Predictions of a model fitted to DFT

With ML-r²SCAN+rVV10, we obtain for FeSr6O2N6H8 (No. 12) a density of states effective mass for electrons of 2.35 m₀.
Calculations on NaBa2AlO4 (No. 11) with ML-r²SCAN+rVV10 yield a density of states effective mass for electrons of 0.63 m₀.
Calculations on Li4P2O7 (No. 15) with ML-r²SCAN yield a density of states effective mass for electrons of 0.60 m₀.
Calculations on C12H12F6O4Si (No. 2) with ML-r²SCAN+rVV10 yield a density of states effective mass for electrons of 7.7 m₀.
With ML-r²SCAN+U, we obtain for Mn2SnV3(SbO4)6 (No. 1) a density of states effective mass for electrons of 3.6 m₀.
Calculations on LiIrF5 (No. 88) with ML-r²SCAN yield a density of states effective mass for electrons of 22.1 m₀.
With ML-r²SCAN, we obtain for Nb2CuSi4Ge2O18 (No. 25) a density of states effective mass for electrons of 11.3 m₀.
Calculations on C22Na22Cl2CdF2O8S2 (No. 2) with ML-r²SCAN+rVV10 yield a density of states effective mass for electrons of 2.64 m₀.
Calculations on BaCa2Ac6O12 (No. 174) with ML-r²SCAN yield a density of states effective mass for electrons of 0.79 m₀.
Calculations on AlGe2HgO6 (No. 1) with ML-r²SCAN+U yield a density of states effective mass for electrons of 1.16 m₀.
With ML-HSE06 with spin–orbit coupling, we obtain for Li3NO4 (No. 115) a density of states effective mass for electrons of 1.09 m₀.
With ML-r²SCAN+U, we obtain for Ca3NiTeS6O2 (No. 187) a density of states effective mass for electrons of 1.49 m₀.